KBrCl6 (space group R-3m) / ML-r2SCAN with spin–orbit coupling / conduction spin splitting coefficient α: 0.0000 eV Å
Ba₄Na₂Ca₂La₂O₁₃ (space group Imm2) / ML-r2SCAN with spin–orbit coupling / conduction spin splitting coefficient α: 0.0719 eV Å
C6H18N2O6P2 (space group P21/c) / ML-r2SCAN with spin–orbit coupling / conduction spin splitting coefficient α: 0.0000 eV Å
MgH₁₈C₂₉I₄N₁₃ (space group P2₁/c) / ML-r2SCAN with spin–orbit coupling / conduction spin splitting coefficient α: 0.0000 eV Å